copper cobalt magnesium selenide (Cu$_6$CoMgSe$_8$) (space group F-43m, no. 216)
functional: ML-HSE06
estimated VBM–CBM gap: 0.00 eV

TiN(110) contact to 1L-GaSe
functional: ML-r²SCAN+rVV10
unrelaxed W$_{sep}$: 1.57 J/m2

Ag$_3$Br$_2$Cl (space group Cmc2$_1$, no. 36)
functional: ML-HSE06
estimated VBM–CBM gap: 2.33 eV

Y-Mn-Co compound YMnCo$_4$ (space group I-4m2, no. 119), (213) face
functional: ML-r²SCAN
work function φ: 3.73 eV

GaRb$_2$KTe$_3$O$_9$ (space group Cm, no. 8)
functional: ML-r²SCAN+U
remark: without LO-TO splitting
top zone-centre optical mode: 806 cm-1

Mg$_2$Cu/α-Ga$_2$O$_3$(0001) Schottky junction
functional: ML-r²SCAN
specific interfacial energy: -4.17 J/m2

ZnO (space group P63mc), In on Zn's site, in the growth that favours it most
functional: ML-r²SCAN with HSE06 band edges
remark: further charges may be stable
formation energy with the Fermi level at midgap: -0.68 eV

La$_6$O$_8$Se (space group R-3, no. 148), (01-12) face, from the bulk band edges
functional: ML-HSE06
valence band maximum below the vacuum level: 4.69 eV

calcium metaborate (CaB$_2$O$_4$) (space group P2$_1$, no. 4)
functional: ML-HSE06
electronic contribution to the dielectric constant: 2.88

Tl8CrMoBr12F2 (space group Cm)
functional: ML-HSE06
estimated VBM–CBM gap: 1.60 eV

La-Ga-Sn compound La$_4$Ga$_2$Sn$_5$ (space group P2/m, no. 10)
functional: ML-r²SCAN
rigidity modulus: 38.8 GPa

Ga$_2$Nb$_4$CaSi$_3$GeO$_{18}$ (space group P-1, no. 2)
functional: ML-r²SCAN
ΔE$_f$: -2.65 eV atom⁻¹

cesium magnesium sulfide (Cs$_2$Mg$_3$S$_4$) (space group Ibam, no. 72)
functional: ML-r²SCAN
ε$_∞$ (r2SCAN): 3.61

AgFeSi2O6 (space group C2/c)
functional: ML-r²SCAN+U
hole effective mass: 8.2 m₀

CoAl2Se4 (space group P-421m)
functional: ML-r²SCAN+rVV10
isotropic average of the lattice thermal conductivity tensor at 300 K without isotopic disorder (phonon Boltzmann equation, r2SCAN meta-GGA): 10.8 W m-1 K-1

a-SiO$_2$/a-HfO$_2$ heterostructure with a ternary oxide interlayer of 75 cation% Cs and 25 cation% Te
functional: ML-r²SCAN
remark: a learned potential made the glass; this method failed a lab check; the HfO2 is largely crystalline
Vth change: -1.826 V